Estimates for ideal, clean interfaces

{"compound": "Fm3̄m Co₂MnGe(110) deposited on Fd3̄m ZnAl₂S₄(110)", "method": "surrogate r²SCAN+rVV10", "remark": "this method failed a lab check: work of separation", "work of separation [J/m²]": 1.39}
{"compound": "P6₃/mmc YSF(101̄0) deposited on P4̄m2 AlGaAs₂(100) [zincblende (110)]", "method": "surrogate r²SCAN+rVV10", "work of separation [J/m²]": 0.85}
{"compound": "P6/mmm SrAg₅(0001) deposited on Pm3̄m YPt₃(111)", "method": "surrogate r²SCAN+rVV10", "work of separation [J/m²]": 2.59}
{"compound": "I41/amd Sn(101) on Fm-3m Rh(110)", "method": "surrogate r²SCAN+rVV10", "work of separation [J/m²]": 3.91}
{"compound": "Fm-3m Ag(110) on Fd-3m Y2Ti2O7(110)", "method": "surrogate r²SCAN+rVV10", "remark": "this method failed a lab check: work of separation", "work of separation [J/m²]": 0.69}
{"compound": "Fm3̄m Co₂MnAl(111) deposited on P3̄m1 BaMg₂Sb₂(0001)", "method": "surrogate r²SCAN+rVV10", "remark": "this method failed a lab check: work of separation", "work of separation [J/m²]": 2.14}
{"compound": "I4/mmm TiAl3(001) on Fm-3m K2Pt(111)", "method": "surrogate r²SCAN+rVV10", "remark": "this method failed a lab check: work of separation", "work of separation [J/m²]": 0.59}
{"compound": "P2₁3 RuSi(110) deposited on Fm3̄m CaF₂(110)", "method": "surrogate r²SCAN+rVV10", "work of separation [J/m²]": 0.57}
{"compound": "P6₃/mmc Ta₂GaC(0001) deposited on Pm3̄m LuPd(111)", "method": "surrogate r²SCAN+rVV10", "work of separation [J/m²]": 3.56}
{"compound": "P-62m TaN(11-20) on P-4m2 InGaAs2(001) [zincblende (100)]", "method": "surrogate r²SCAN+rVV10", "remark": "this method failed a lab check: work of separation", "work of separation [J/m²]": 0.86}
{"compound": "P1̄ HfZrO₄(001) [baddeleyite (001)] deposited on P4/mbm RbAlF₄(001)", "method": "surrogate r²SCAN+rVV10", "work of separation [J/m²]": 0.21}
{"compound": "P4/mmm NbRu(101) deposited on Fm3̄m GeTe(100)", "method": "surrogate r²SCAN+rVV10", "remark": "this method failed a lab check: work of separation", "work of separation [J/m²]": 2.47}
{"compound": "I4₁/amd YSi₂(001) deposited on P3̄m1 TiTe₂(0001)", "method": "surrogate r²SCAN+rVV10", "work of separation [J/m²]": 0.46}
{"compound": "P6/mmm FeSn(0001) deposited on P6₃/m LaBr₃(101̄0)", "method": "surrogate r²SCAN+rVV10", "remark": "this method failed a lab check: work of separation", "work of separation [J/m²]": 0.42}
{"compound": "Fm3̄m Cu(110) deposited on Cmcm TaB(111)", "method": "surrogate r²SCAN+rVV10", "work of separation [J/m²]": 3.64}
{"compound": "Pm3̄m Sr₃SnO(100) deposited on Pnnm FeSe₂(010)", "method": "surrogate r²SCAN+rVV10", "remark": "this method failed a lab check: work of separation", "work of separation [J/m²]": 1.8}